Approximate values from a learned model for real and hypothetical materials

Calculations on P6/mmm NbB2(0001) on P63/mmc WS2(0001) with ML-r2SCAN+rVV10 (remark: this method failed a lab check) yield a work of separation of 1.98 J/m². Calculations on Ba2Ca6Mg4AlAg8 [C2/m] with ML-r²SCAN yield a bulk modulus of 34.1 GPa.